Machine-learning estimates, not calculations

- germanium, Zn-vacancy complex (Va_{Ge}–Zn_{Ge}): ML-HSE06 association energy (> 0 is attractive) for neutral defects 1.34 eV
- rutile GeO2 [P42/mnm], N on O's site next to P on Ge's site: ML-estimated HSE06 association energy (> 0 is attractive) for N_{O}³⁺ + P_{Ge}⁺ -> (N_{O}-P_{Ge})⁴⁺ -0.2 eV